Machine-learning estimates, not calculations

According to estimated r2SCAN+rVV10, Fm-3m Co2MnSi(111) on Fm-3m PaN(111) has a work of separation of 4.73 J/m².

According to estimated r2SCAN+rVV10, Cmcm SrSn(010) on Pbcn Mo2C(111) has a work of separation of 1.89 J/m².

According to estimated r2SCAN+rVV10, the orthorhombic In4Se3 (010)/tetragonal MgSiAs2 (001) interface has a work of separation of 0.45 J/m².

According to estimated r2SCAN+rVV10, the cubic CsHgF3 (100)/tetragonal LaOBr (001) interface has a work of separation of 0.5 J/m².

According to estimated r2SCAN+rVV10, P63/mmc Os(0001) on R-3 ZnGeO3(0001) (remark: this method failed a lab check: work of separation) has a work of separation of 1.23 J/m².

At the estimated r2SCAN+rVV10 level, the bcc Li (110)/orthorhombic PdP2O6 (010) interface (remark: this method failed a lab check: work of separation) shows a work of separation of 1.96 J/m².

At the estimated r2SCAN+rVV10 level, the interface between Os (0001) and MgF2 (100) (rutile type) (remark: this method failed a lab check: a work of adhesion's change between two substrates) shows a work of separation of 0.51 J/m².

At the estimated r2SCAN+rVV10 level, the cubic Ba3SnO (111)/fcc Al (100) interface shows a work of separation of 1.44 J/m².

According to estimated r2SCAN+rVV10, the interface between Mg (0001) and V2O5 (001) (shcherbinaite type) (remark: this method failed a lab check: a work of adhesion's change between two substrates) has a work of separation of 2.73 J/m².

According to estimated r2SCAN+rVV10, the rock-salt KI (100)/GaSe (0001) [P63/mmc] interface has a work of separation of 0.18 J/m².

At the estimated r2SCAN+rVV10 level, the cubic Ca (100)/hexagonal Mg (0001) interface shows a work of separation of 1.13 J/m².

According to estimated r2SCAN+rVV10, the α2-Ti3Al (10-10)/cubic TbHg (100) interface has a work of separation of 3.1 J/m².

At the estimated r2SCAN+rVV10 level, the antifluorite Rh2P (111)/C40 TaGe2 (10-10) interface shows a work of separation of 3.16 J/m².

According to estimated r2SCAN+rVV10, the cubic Laves phase PrPt2 (111)/α2-Ti3Al (0001) interface has a work of separation of 3.61 J/m².

At the estimated r2SCAN+rVV10 level, the hexagonal LaCu2 (0001)/tetragonal TlInTe2 (100) interface (remark: this method failed a lab check: work of separation) shows a work of separation of 1.54 J/m².

According to estimated r2SCAN+rVV10, the cubic TiC (100)/fcc Al (110) interface has a work of separation of 2.18 J/m².